The following values are all machine-learning estimates of the named functional's results, rather than calculations or measurements. Some random noise has been added.

Question: For a film of Y(0001) on Ta-terminated Ta$_2$B(001) with 9.7e14 H atoms per square centimetre at the interface (remark: this method has passed no lab check, and failed one on pairs that react), what is the film-substrate work of separation (including relaxation, with the impurity remaining on the surface where it is more stable) in estimated r²SCAN+rVV10? Answer: 2.5 J m-2.
Here the relaxed adhesion energy (work per area to split the interface, minimized over which surface keeps the impurity) for Ag(001) deposited over Si at an areal density of 13.7 nm^-2 on Ta-terminated ε-TaN-type TaN(0001) (remark: this method has passed no lab check, and failed one on pairs that react) is given by estimated r²SCAN+rVV10 as 1.6 J m-2.
Going by estimated r2SCAN, the film-substrate work of separation (including relaxation, with the impurity remaining on the surface where it is more stable) for Co(0001)/Al-terminated LiAlO$_2$(101) with an amount of H equivalent to 1/4 ML between film and substrate (remark: not checked against measurements) should be about 1.44 J m-2.
This section concerns ScB$_2$(10-11) coated with Ca(001), with H at 1.75 monolayer coverage at the boundary (remark: not checked against measurements), whose work of separation in estimated r2SCAN is 1.6 J m-2.
Evaluating the relaxed work of separation (impurity left on the energetically preferred surface) for Zn(0001) on Ti-terminated Ti$_2$AlC(0001) with 7.1e14 O atoms per square centimetre where the two meet (remark: this method has passed no lab check, and failed one on pairs that react) with estimated r²SCAN+rVV10 gives 1.05 J m-2.
Note that the estimated r2SCAN film-substrate work of separation (including relaxation, with the impurity remaining on the surface where it is more stable) for an interface holding an amount of O equivalent to 0.69 ML between Al(001) and Mo$_2$C(110) (remark: not checked against measurements) is 2.2 J m-2.
Checked the estimated r²SCAN+rVV10 relaxed work of adhesion for the Nb(110)/Zr-terminated CaZrO$_3$(010) interface after the addition of B impurities at 6.2e14 cm⁻² (remark: this method failed a lab check: a work of adhesion's change between two substrates) and got 2.11 J m-2.
Within the estimated r2SCAN approximation, the relaxed work of separation for the In(101)/YF$_3$(111) stack with O at an areal density of 11.8 nm^-2 between the layers (remark: not checked against measurements) takes the value 0.9 J m-2.
The entry for the Ir(001)/baddeleyite-type ZrO$_2$(-111) interface with an amount of O equivalent to 0.83 ML (remark: this method failed a lab check: a work of adhesion's change between two substrates) records the estimated r²SCAN+rVV10 work of separation after relaxation as 1.23 J m-2.
Note that the estimated r²SCAN+rVV10 relaxed adhesion energy (work per area to split the interface, minimized over which surface keeps the impurity) for an overlayer of Sb(0001) on Nb-terminated NbB$_2$(0001) with F at a coverage of 0.71 ML at the buried interface (remark: this method has passed no lab check, and failed one on pairs that react) is 1.25 J m-2.
Note on the Cu(001)/rock salt-type TaN(001) interface after the addition of B at 0.75 monolayer coverage (remark: not checked against measurements): interfacial work of separation with estimated r2SCAN is about 3.0 J m-2.
At the estimated r2SCAN level, the work of separation for the NiAl(110)/MoSi$_2$(001) boundary decorated with N impurities at 9.8e14 cm⁻² (remark: not checked against measurements) is 1.8 J m-2.
